formula & space group & case & method & remark & result \\
\hline
TbPdSb2 (terbium palladium antimonide) & P4/nmm & - & ML-r2SCAN & - & resistivity at 300 K 49 μΩ cm \\
Li2TaGa & P4mm & (210) surface & ML-r2SCAN+rVV10 & - & work function 3.39 eV \\
Fe-Pt compound FePt8 & I4/mmm & (301) face & ML-RPBE & - & adsorption energy of H by RPBE -0.37 eV \\
ordered Ga0.75Al0.25As & P-43m & Co replacing Ga, defect formation energy minimized over growth conditions & ML-r2SCAN with HSE06 band edges & further charges may be stable & formation energy with Fermi level in mid gap 0.93 eV \\
hexagonal zirconium (0001) on an orthorhombic SrN6 (001) substrate & - & - & ML-r2SCAN+rVV10 with HSE06 band edges & this method failed a lab check & electron barrier 1.14 eV \\
stannite-type Cu2CdGeTe4 (001)/monoclinic barium bismuthate (111) heterostructure & - & - & ML-r2SCAN+rVV10 with HSE06 band edges & - & valence offset (film less substrate) 0.36 eV \\
Br in the Mo matrix (T = 450 K) & - & - & ML-r2SCAN & - & free energy of segregation to grain boundaries -1.80 eV \\
zinc (0001)–1L palladium disulfide interface & - & - & ML-r2SCAN+rVV10 & - & unrelaxed work of separation 0.48 J/m² \\
K in the Mo matrix (T = 550 K) & - & - & ML-r2SCAN & - & free energy of segregation to grain boundaries -2.29 eV \\
Ca-Al-Sn-Pt compound Ca7Al11Sn2Pt4 & P4mm & - & ML-r2SCAN & - & plasma frequency 3.38 eV \\
YRh5 on a Cd2SeTe (001) substrate & - & - & ML-r2SCAN with HSE06 band edges & this method failed a lab check & electron barrier -0.10 eV \\
film of gallium (010) on pseudobrookite-structured tantalum(V) nitride (110) & - & - & ML-r2SCAN+rVV10 with HSE06 band edges & - & electron barrier 0.27 eV \\
In0.1875Al0.8125As0.0625Sb0.9375/AlSb0.5As0.5 heterostructure, (001) orientation, at the in-plane lattice constant of In0.625Al0.375As & - & - & ML-HSE06+SOC & this method failed a lab check & electron barrier from the first layer into the second -0.05 eV \\
HoNiS2 (holmium nickel sulfide) & Pnma & (001) face, from the bulk band edges & ML-HSE06 & 4f levels left out & ionization potential 6.12 eV \\
Si19Te8 & R3c & - & ML-r2SCAN+rVV10 & - & mean lattice thermal conductivity with one isotope of each element at 300 K by the Boltzmann equation in r2SCAN 4.6 W/(m K) \\
ScCo & Pm-3m & (211) surface & ML-r2SCAN & - & surface energy 2.02 J/m² \\
amorphous SiO2/HfO2 with an oxide layer of 75% Th and 25% Li & - & - & ML-r2SCAN & a learned potential made the glass; this method failed a lab check; the HfO2 is largely crystalline & threshold shift -0.586 V \\
Zr54Y46 glass & - & - & ML-r2SCAN & a learned potential made the glass; the modulus is about 15% above a fully relaxed glass's & Young's modulus 47.8 GPa \\
monoclinic indium tantalate (010)/ε-ZnO2H2 (001) heterostructure & - & - & ML-r2SCAN+rVV10 with HSE06 band edges & - & valence offset (film less substrate) -0.09 eV \\
InV3O9 (indium vanadium oxide) & P21/m & (100) face & ML-RPBE & - & adsorption energy of OH by RPBE 1.98 eV \\
cobalt disilicide (110)–1L tungsten diselenide interface & - & - & ML-r2SCAN+rVV10 & - & unrelaxed work of separation 0.51 J/m² \\
I4/mmm TiAl3(101) on P63/mmc TiSe(10-10) & - & - & ML-r2SCAN+rVV10 & this method failed a lab check & work of separation 2.01 J/m² \\
amorphous In36Zn36Fe18Ge10 oxide & - & - & ML-r2SCAN with HSE06's shift & a learned potential made the glass; this method failed a lab check & estimated Tauc gap 2.51 eV \\
amorphous Se35Sb28Te26Si11 & - & - & ML-r2SCAN+D3 & a learned potential made the glass & formation energy -0.16 eV/atom \\